Q: What does ML-DFT-r2SCAN give for B3GaO6 (Cmc21)?
A: The max. shear d coefficient is 4.8 pC/N.

Q: What does ML-r2SCAN with spin–orbit coupling give for BeSiSb2 (I-42d, no. 122)?
A: The spin-splitting parameter α of the valence band is 0.2004 eV Å.

Q: What does ML-r2SCAN+rVV10 give for a Nb(110)/W5Si3(101) stack (remark: this method failed a lab check)?
A: The contact angle θ is 32 degrees.

Task: estimate the ML-DD-RSH-CAM result for a copper-on-beryllium substitution in Rb2BeH4 (Pnma, no. 62) (remark: further charges may be stable).
Answer: donor level (+/0) below E_c 3.65 eV